# Output of a DFT surrogate for real and hypothetical materials (not first-principles results)

hexagonal Ni₃Y₂Ge (P6₃/mmc) by ML-r2SCAN meta-GGA => plasma energy 2.86 eV
La2Al3Zn13Ga4Pt3 (Cmc21) by ML-r2SCAN meta-GGA => plasma energy 3.16 eV
hexagonal RuTa₃Zr₂ (P6₃/mmc) by ML-r2SCAN meta-GGA => plasma energy 3.14 eV
orthorhombic Pt₂Rh₂Ru (Immm) by ML-r2SCAN meta-GGA => plasma energy 7.28 eV
orthorhombic Mo₅Nb₆Si (Immm) by ML-r2SCAN meta-GGA => plasma energy 4.10 eV
tetragonal Rh₃In₄ZnBa₂ (P4̄m2) by ML-r2SCAN meta-GGA => plasma energy 3.79 eV
monoclinic TaNb₂C₃ (C2/m) by ML-r2SCAN meta-GGA => ħω_p (r²SCAN) 6.72 eV
tetragonal BiRuAl₂ (P4/mmm) by ML-r2SCAN meta-GGA => plasma energy 5.91 eV
monoclinic Ru₂Sc₂Y₃ (C2/m) by ML-r2SCAN meta-GGA => plasma energy 2.34 eV
monoclinic ZnPd₂Sr₈ (Cm) by ML-r2SCAN meta-GGA => plasma energy 1.82 eV
monoclinic Zn₃AuSc₆ (P2₁/m) by ML-r2SCAN meta-GGA => plasma energy 1.57 eV
cubic NiCuZnHf₃ (Fm3̄m) by ML-r2SCAN meta-GGA => plasma energy 3.05 eV
monoclinic ZnNiCa₂ (P2₁/m) by ML-r2SCAN+rVV10 => plasma energy 3.92 eV
Pu7H8Br8F2 (C2/m) by ML-r2SCAN+U => plasma energy 0.27 eV
orthorhombic ZnGeCrS₄ (Imma) by ML-r2SCAN meta-GGA => plasma energy 2.10 eV
orthorhombic GaAg₅La₆ (Immm) by ML-r2SCAN meta-GGA => plasma energy 3.17 eV
cubic Al₇Fe₈Mg (Pm3̄m) by ML-r2SCAN meta-GGA => plasma energy 2.87 eV
monoclinic SnRhZr₂ (P2₁/m) by ML-r2SCAN meta-GGA => plasma energy 3.16 eV
BaSrPtGa (R3m) by ML-r2SCAN+rVV10 => plasma energy 3.19 eV
tetragonal Ni₂YSb₂ (P4/nmm) by ML-r2SCAN, from the Fermi surface => average unscreened plasma frequency 3.85 eV
tetragonal IrPtMgSc (I4̄m2) by ML-r2SCAN meta-GGA => plasma energy 3.72 eV
Au6Ga5 (Cm) by ML-r2SCAN meta-GGA => plasma energy 5.07 eV
orthorhombic AuLaCa₂ (Pnma) by ML-r2SCAN meta-GGA => plasma energy 1.63 eV
tetragonal GaW₂Si₃ (P4mm) by ML-r2SCAN meta-GGA => plasma energy 3.72 eV